Surrogate-model predictions:

ML-r2SCAN meta-GGA run on Cu₆GaMg₂ (P3̄m1) finished: daylight through a 10 nm film = 32.8 %